# Neural-network predictions for possibly hypothetical materials

[ML-r²SCAN+rVV10 with HSE06 band edges] film of RbO(011) on SnO2(110), lattice match 2: valence offset (film less substrate) = 2.72 eV
[ML-r²SCAN+rVV10 with HSE06 band edges] film of cubic GeTe(100) on La3TaO7(100), lattice match 3: valence offset (film less substrate) = 2.31 eV
[ML-r²SCAN+rVV10 with HSE06 band edges] film of SrWO4(001) on LiCl(100), lattice match 2: valence offset (film less substrate) = -0.64 eV
[ML-r²SCAN+rVV10 with HSE06 band edges] film of RuGe(100) on SnO2(110): valence offset (film less substrate) = 2.88 eV
[ML-r²SCAN+rVV10 with HSE06 band edges] film of BaMg2Sb2(0001) on GaAs(110): valence offset (film less substrate) = 0.08 eV
[ML-r²SCAN+rVV10 with HSE06 band edges] film of AlInAs2(100) [zincblende (110)] on Cs2ZrCl6(100): valence offset (film less substrate) = 2.44 eV
[ML-r²SCAN+rVV10 with HSE06 band edges] film of CuAlS2(110) on SiO2(001) (P41212), lattice match 2: valence offset (film less substrate) = 3.24 eV
[ML-r²SCAN+rVV10 with HSE06 band edges] I4/mmm Ba2ZrS4(001) on F-43m TiNiSn(110), fit 2: valence offset (film less substrate) = -1.73 eV
[ML-r²SCAN+rVV10 with HSE06 band edges] film of hexagonal MoS2(0001) on Ta3N5(023): valence offset (film less substrate) = 0.24 eV
[ML-r²SCAN+rVV10 with HSE06 band edges] P21/c Bi2O3(010) on Pnma MoO3(100): valence offset (film less substrate) = 2.55 eV
[ML-r²SCAN+rVV10 with HSE06 band edges] film of Mg2Ge(110) on KAs(001): valence offset (film less substrate) = 0.23 eV
[ML-r²SCAN+rVV10 with HSE06 band edges] film of NaBiO3(0001) on rhombohedral InSe(0001): valence offset (film less substrate) = -1.61 eV
[ML-r²SCAN+rVV10 with HSE06 band edges] film of CaO(100) on BaSnO3(110), lattice match 2: valence offset (film less substrate) = 1.75 eV
[ML-r²SCAN+rVV10 with HSE06 band edges] P21/c HfO2(10-1) on Pnma Sr2Sn(100), fit 2: valence offset (film less substrate) = -4.63 eV
[ML-r²SCAN+rVV10 with HSE06 band edges] film of SrF2(111) on AgIn5Se8(001): valence offset (film less substrate) = -3.58 eV
[ML-r²SCAN+rVV10 with HSE06 band edges] Cmcm SnSe(010) on Fd-3m MgAl2O4(100): valence offset (film less substrate) = 4.38 eV
[ML-r²SCAN+rVV10 with HSE06 band edges] film of GeSe(001) on YPtSb(100), lattice match 2: valence offset (film less substrate) = -0.83 eV
[ML-r²SCAN+rVV10 with HSE06 band edges] film of ZnIn2Te4(100) on Ge(110): valence offset (film less substrate) = -0.76 eV
[ML-r²SCAN+rVV10 with HSE06 band edges] Pm-3m RbAu(100) on P-62m SrAs(10-10): valence offset (film less substrate) = -0.36 eV
[ML-r²SCAN+rVV10 with HSE06 band edges] P21/m PbTi3O7(001) on Fd-3m Ag2MoO4(111): valence offset (film less substrate) = -0.18 eV
[ML-r²SCAN+rVV10 with HSE06 band edges] R-3m Sb2Te2Se(0001) on P-3m1 BaMg2Bi2(10-11): valence offset (film less substrate) = -0.94 eV
[ML-r²SCAN+rVV10 with HSE06 band edges] R-3m CuCrO2(1-102) on P21/c As2Se3(010): valence offset (film less substrate) = 0.04 eV
[ML-r²SCAN+rVV10 with HSE06 band edges] Pnma MgB4(001) on Pmc21 ScAlN2(100) [wurtzite (11-20)]: valence offset (film less substrate) = 2.68 eV
[ML-r²SCAN+rVV10 with HSE06 band edges] Pnma CaSnO3(001) on Fd-3m La2Zr2O7(110): valence offset (film less substrate) = -0.71 eV